Estimates for ideal, clean interfaces

* P4mm PbTiO3(100) grown on Pnma Sb2Se3(100): surrogate r²SCAN+rVV10 W_sep 0.4 J/m^2
* Fm-3m Pt(100) grown on R-3m NaRhO2(10-14): surrogate r²SCAN+rVV10 (remark: this method failed a lab check: work of separation) W_sep 2.1 J/m^2
* Pm-3m TaIr3(100) grown on Pm-3m HoTl(100): surrogate r²SCAN+rVV10 W_sep 4.8 J/m^2
* I4/mmm WSi2(101) grown on P6/mmm NbAu2(10-11): surrogate r²SCAN+rVV10 W_sep 3.4 J/m^2
* Sb(0001) on VSi-ended V3Si(001) (A15 structure): surrogate r²SCAN+rVV10 (remark: this method has passed no lab check, and failed one on pairs that react) W_sep 2.2 J/m^2
* Fddd TiSi2(010) grown on Fm-3m ThN(111): surrogate r²SCAN+rVV10 W_sep 2.7 J/m^2
* Cu(001) on MoSi2(110) (molybdenum disilicide structure): surrogate r²SCAN+rVV10 (remark: this method has passed no lab check, and failed one on pairs that react) W_sep 3.3 J/m^2
* Cmcm ScSi(010) grown on P63/mmc Nb2GaC(0001): surrogate r²SCAN+rVV10 W_sep 3.1 J/m^2
* Fm-3m ThN(100) grown on P4/mbm Hf3Si2(111): surrogate r²SCAN+rVV10 W_sep 2.2 J/m^2
* Fm-3m Cu(110) grown on Fm-3m Co2FeSi(110): surrogate r²SCAN+rVV10 W_sep 3.5 J/m^2
* RuAl(110)/ZnWO4(010): surrogate r²SCAN+rVV10 (remark: this method failed a lab check: a work of adhesion's change between two substrates) W_sep 1.2 J/m^2
* Pm-3n W(100) grown on Fm-3m AgBr(100): surrogate r²SCAN+rVV10 (remark: this method failed a lab check: work of separation) W_sep 2.1 J/m^2
* Pm-3m NbRh3(111) grown on Pm-3m SmRh(111): surrogate r²SCAN+rVV10 W_sep 3.7 J/m^2
* Pm-3m TbMg(100) grown on C2/m Ta2Te3(20-1): surrogate r²SCAN+rVV10 W_sep 1.9 J/m^2
* Pm-3m TbZn(110) grown on P63/mcm Hf5Ge3(10-10): surrogate r²SCAN+rVV10 W_sep 3 J/m^2
* Pm-3m LuMg(111) grown on F-43m AlSb(100): surrogate r²SCAN+rVV10 (remark: this method failed a lab check: work of separation) W_sep 2.7 J/m^2